Estimated by a model fitted to DFT

formula  theory  work per unit area to separate the interface into two free surfaces [J/m2]
Fm-3m HgPo(110) on Fd-3m LaMg2(111)  ML-predicted r2SCAN+rVV10  2.46